{"compound": "Mo2 Ru1 Se4", "space_group": "P-1, No. 2", "system": "I-for-Se substitution, at the defect's most favorable μ limit", "method": "ML-r²SCAN with HSE06 band edges", "remark": "further charges may be stable", "formation energy at the VBM for charge state 0 [eV]": 1.3}
{"compound": "Gd2 O12 S3", "space_group": "R-3, No. 148", "method": "ML-r²SCAN+rVV10", "magnetic energy difference ΔE = E_other − EFM (lowest-energy other order) [meV per magnetic atom]": -1}
{"compound": "Zn15Co2Pd2Rh", "space_group": "P4/mmm", "method": "ML-r2SCAN", "density of states at the Fermi energy [per eV per atom]": 0.31}
{"compound": "Br1 O2 Pb2 Tl1", "space_group": "P21/m, No. 11", "method": "ML-r²SCAN+rVV10", "crystallographic density Dx [g cm⁻³]": 8.3}
{"compound": "orthorhombic BaCO3(101)/benitoite-type BaTiSi3O9(11-20) heterojunction", "method": "ML-r²SCAN+rVV10 with HSE06 band edges", "conduction band lineup (film measured from the substrate) [eV]": 2.2}
{"compound": "Ga8Ni4O15", "space_group": "P-4m2", "method": "ML-r2SCAN", "maximum local magnetic moment [μ_B]": 1.6}
{"compound": "Ge2 La3 Sc3", "space_group": "Cmcm, No. 63", "method": "ML-r2SCAN", "N(EF) [per eV per atom]": 0.7}
{"compound": "RbSi2(PO4)3", "space_group": "R3", "method": "ML-r2SCAN", "conduction-band density-of-states effective mass [m₀]": 0.5}